Machine-learning estimates, not calculations

Cd on In moving with a neighbouring V_In in the -4 charge state in In2O3 in Ia-3 (bixbyite) was studied in estimated HSE06, where its migration barrier equals 2.08 eV.
Mobile interstitial W in charge state +6 in wurtzite GaN was studied in surrogate HSE06, where its activation energy for migration equals 2.2 eV.
The +1 state of Bi(i) in LaAlO3 (rhombohedral) was studied in ML-estimated HSE06, where its migration barrier equals 1.14 eV.
Mo_i in the +2 charge state in ZnO (wurtzite) was studied in ML-predicted r2SCAN, where its migration energy equals 1.23 eV.